Approximate values from a learned model for known or invented materials (not first-principles results)

When InAs0.375P0.625/AlAs0.75Sb0.25 on GaP(001) is calculated with ML-HSE06 with spin–orbit coupling (remark: this method failed a lab check), the ΔEv (InAs0.375P0.625 relative to AlAs0.75Sb0.25) is 0.0 eV.
When the GaN–In0.1875Al0.125Ga0.6875N heterointerface, (0001) orientation, at the in-plane lattice constant of GaN is calculated with ML-HSE06 with spin–orbit coupling (remark: this method failed a lab check), the ΔEv (GaN relative to In0.1875Al0.125Ga0.6875N) is -0.1 eV.
When the AlxGa1−xAs (x = 0.1875)–AlxGa1−xAs (x = 0.9375) heterointerface, (001) orientation, at the in-plane lattice constant of InP is calculated with ML-HSE06 with spin–orbit coupling (remark: this method failed a lab check), the ΔEv (Al0.1875Ga0.8125As relative to Al0.9375Ga0.0625As) is 0.4 eV.
We ran ML-HSE06 with spin–orbit coupling on the Al0.1875Ga0.8125As0.25Sb0.75–Al0.25Ga0.75As0.5Sb0.5 heterointerface, (001) orientation, at the in-plane lattice constant of InP (remark: this method failed a lab check) and found that its ΔEv (Al0.1875Ga0.8125As0.25Sb0.75 relative to Al0.25Ga0.75As0.5Sb0.5) is 0.3 eV.
When the In0.1875Al0.625Ga0.1875N–InxAl1−xN (x = 0.25) heterointerface, (0001) orientation, at the in-plane lattice constant of GaN is calculated with ML-HSE06 with spin–orbit coupling (remark: this method failed a lab check), the ΔEv (In0.1875Al0.625Ga0.1875N relative to In0.25Al0.75N) is -0.1 eV.
When Si0.875Sn0.125/In0.125Al0.875As on GaAs(110) is calculated with ML-HSE06 with spin–orbit coupling (remark: this method failed a lab check), the ΔEv (Si0.875Sn0.125 relative to In0.125Al0.875As) is 0.5 eV.
We ran ML-HSE06 with spin–orbit coupling on the Si1−xGex (x = 0.5625)–Si1−xGex (x = 0.75) heterointerface, (110) orientation, at the in-plane lattice constant of Ge (remark: this method failed a lab check) and found that its ΔEv (Si0.4375Ge0.5625 relative to Si0.25Ge0.75) is -0.1 eV.
When the Ge–InxGa1−xP (x = 0.4375) heterointerface, (001) orientation, at the in-plane lattice constant of ZnSe is calculated with ML-HSE06 with spin–orbit coupling (remark: this method failed a lab check), the ΔEv (Ge relative to In0.4375Ga0.5625P) is 1.0 eV.